{"compound": "junction between MgS0.375Se0.5625Te0.0625 and GaSb, strained to CdTe (001)", "method": "ML-HSE06 + spin-orbit coupling", "remark": "this method failed a lab check", "hole barrier from the first layer into the second [eV]": -1.9}